Machine-learning estimates for real and hypothetical materials

crystal & space group & functional & predicted electronic band gap [eV] \\
\hline
As$_2$LaLi$_2$O$_7$ & I4/mmm & ML-r2SCAN & 0.00 \\
Ba$_2$MnO$_3$ & C2/c & ML-r²SCAN+U & 2.73 \\
Zr3NiO & Cmcm & ML-r2SCAN & 0.00 \\
Ni$_3$Pt$_2$Rh & P4/mmm & ML-r2SCAN & 0.00 \\